Estimates, from a fitted model

# ML-estimated band gap [electronvolts]; ML-estimated volume per atom [Å³ per atom]
Tb2TeS2 = 2.18, 28
FeSc2O4 = 2.82, 11.9
Li3AlP1.6As0.4 = 2.31, 16.4
Ca2AgBiTe4 = 0.80, 31
Rb2Sb3Se7As = 1.36, 31
ZnIn4P4S = 1.55, 24
Tl3Ag3Ta2S8 = 2.12, 25
CoBi2O4 = 2.20, 15.2
Zn0.9Y0.1O = 3.25, 12.4
Cl13Co2Eu3 = 2.72, 25
Pr1.7La0.3TeF4 = 2.84, 17.8
Zn0.051Cd0.119ZrS2 = 1.69, 23
CsN3Zn4 = 1.52, 15.2
HoTl0.7Ag0.3S2 = 1.99, 24
HgAg2SiS4 = 2.20, 22
SrLiAsS4 (Ama2, #40) = 2.82, 23